manganese zinc copper oxide (Mn2Zn3Cu3O8) in C2, no. 5 was studied in ML-DFT (r2SCAN), where its intraband plasma frequency equals 0.75 eV.
TaPdMo2Mn4 in Amm2 was studied in ML-DFT (r2SCAN), where its intraband plasma frequency equals 2.10 eV.